ScN(100) [Fm3̄m] on a MgBr₂(0001) [P3̄m1] substrate by ML-r2SCAN+rVV10 (remark: this method failed a lab check) -> W_sep 0.31 J m⁻²
CaO₂H₂(0001) [P3̄m1] on a CuAlSe₂(101) [I4̄2d] substrate, coincidence cell 2 by ML-r2SCAN+rVV10 (remark: this method failed a lab check) -> W_sep 0.27 J m⁻²
TaNi₃(010) [Pmmn] on an YZn(110) [Pm3̄m] substrate by ML-r2SCAN+rVV10 (remark: this method failed a lab check) -> W_sep 3.97 J m⁻²
XeF₂(110) [I4/mmm] on a GaN(110) [F4̄3m] substrate by ML-r2SCAN+rVV10 (remark: this method failed a lab check) -> W_sep 1.14 J m⁻²
Cu(111) [Fm3̄m] on a MgAl₂O₄(100) [Fd3̄m] substrate, coincidence cell 4 by ML-r2SCAN+rVV10 (remark: this method failed a lab check) -> W_sep 1.28 J m⁻²
P-62m Pd2Si(10-10) on I4/mmm MoSi2(001) by ML-r2SCAN+rVV10 (remark: this method failed a lab check) -> W_sep 3.22 J m⁻²
Rb₂PbCl₆(110) [Fm3̄m] on a CuBO₂(110) [I4̄2d] substrate by ML-r2SCAN+rVV10 (remark: this method failed a lab check) -> W_sep 0.61 J m⁻²
K₂PtCl₄(001) [P4/mmm] on a LaScO₃(001) [Pnma] substrate by ML-r2SCAN+rVV10 (remark: this method failed a lab check) -> W_sep 0.32 J m⁻²
P63/mmc K3Bi(0001) on P42/mnm MgTa2O6(100) by ML-r2SCAN+rVV10 (remark: this method failed a lab check) -> W_sep 0.55 J m⁻²
P3121 Se(10-10) on R3c BiAlO3(11-20) by ML-r2SCAN+rVV10 (remark: this method failed a lab check) -> W_sep 0.43 J m⁻²
Rh₂P(110) [Fm3̄m] on a HfTe₂(0001) [P3̄m1] substrate by ML-r2SCAN+rVV10 (remark: this method failed a lab check) -> W_sep 0.95 J m⁻²
Fm-3m Al(100) on I4/mmm Pr2O2Te(101) by ML-r2SCAN+rVV10 (remark: this method failed a lab check) -> W_sep 0.77 J m⁻²
Fddd Sc2S3(001) on I-42d CuInSe2(101) by ML-r2SCAN+rVV10 (remark: this method failed a lab check) -> W_sep 0.61 J m⁻²
P63/mmc Hf(0001) on F-43m ScPdSb(110) by ML-r2SCAN+rVV10 (remark: this method failed a lab check) -> W_sep 2.87 J m⁻²
HfRu(110) [Pm3̄m] on a LaAlO₃(110) [Pm3̄m] substrate by ML-r2SCAN+rVV10 (remark: this method failed a lab check) -> W_sep 2.33 J m⁻²
KLaTe₂(101̄4) [R3̄m] on a GaP(110) [F4̄3m] substrate, coincidence cell 3 by ML-r2SCAN+rVV10 (remark: this method failed a lab check) -> W_sep 0.43 J m⁻²